Q: What does ML-DFT (r2SCAN) give for RuTi$_{7}$ (I-42m, tetragonal)?
A: The elastic modulus is 109 GPa.

Task: estimate the ML-r²SCAN+rVV10 result for the cubic CdS(110)/orthorhombic InOF(101) interface.
Answer: interface dipole Δ 0.02 eV

Task: estimate the ML-DFT (r2SCAN) result for MgAl2GeN4 (I-42m).
Answer: E$_{coh}$ per atom 5.16 eV per atom

Task: estimate the ML-DFT (r2SCAN) result for KCsLaTaO5 (P4/nmm) (at 300 K).
Answer: κ$_{ph}$ with boundary scattering for 100 nm grains 1.66 W/(m·K)

Q: What does ML-DFT (r2SCAN) give for AuCu$_{3}$Ge$_{4}$Y$_{2}$ (P4/mmm, tetragonal)?
A: The single-crystal elastic constant C33 is 160 GPa.

Task: estimate the ML-r²SCAN+rVV10 result for Ce(001) on MgO(110) (rock salt structure) (remark: this method failed a lab check).
Answer: wetting angle θ 63 degrees

Task: estimate the ML-hybrid DFT (HSE06) result for As$_{2}$CaMgO$_{7}$ (R3, rhombohedral).
Answer: predicted E$_{g}$^dir (with SOC) 5.56 eV

Task: estimate the ML-r²SCAN+rVV10 shifted to the HSE06 gap result for CeClH$_{18}$O$_{10}$S$_{5}$ (P-1, triclinic).
Answer: static refractive index n(0) 1.591